amorphous 45.8SiO2-42.5MgO-11.7Ta2O5 (mol%)
functional: ML-DFT (r2SCAN)
remark: a learned potential made the glass
predicted gap with tail states: 4.04 eV

amorphous Si17Ga11Ge72
functional: ML-r2SCAN+D3
remark: a learned potential made the glass
predicted gap without tail states: 1.48 eV

amorphous 77.3SiO2-19Al2O3-3.7Ta2O5 (mol%)
functional: ML-hybrid DFT (HSE06)
remark: a learned potential made the glass
predicted gap with tail states: 5.50 eV

amorphous Sb90Al10 oxynitride with 36% N
functional: ML-DFT (r2SCAN)
remark: a learned potential made the glass
predicted gap with tail states: 1.95 eV

amorphous As33Sb67
functional: ML-r2SCAN+D3
remark: a learned potential made the glass
predicted gap without tail states: 1.05 eV

amorphous Ga8Ge5Sb87
functional: ML-hybrid DFT (HSE06)
remark: a learned potential made the glass
predicted gap without tail states: 1.29 eV

amorphous Si0.49Ta0.35Al0.16O1.159N0.624
functional: ML-hybrid DFT (HSE06)
remark: a learned potential made the glass
predicted gap with tail states: 3.42 eV

amorphous Y63Se37 oxynitride with 17% N
functional: ML-hybrid DFT (HSE06)
remark: a learned potential made the glass
predicted gap with tail states: 3.85 eV

amorphous Al71Mg25Y4 oxide
functional: ML-DFT (r2SCAN)
remark: a learned potential made the glass
predicted gap with tail states: 3.93 eV

amorphous Si71Y29 oxynitride with 38% N
functional: ML-hybrid DFT (HSE06)
remark: a learned potential made the glass
predicted gap with tail states: 4.47 eV

amorphous 92SiO2-8MgO (mol%)
functional: ML-hybrid DFT (HSE06)
remark: a learned potential made the glass
predicted gap with tail states: 5.96 eV

amorphous Ga19S12Te69
functional: ML-hybrid DFT (HSE06)
remark: a learned potential made the glass
predicted gap without tail states: 1.30 eV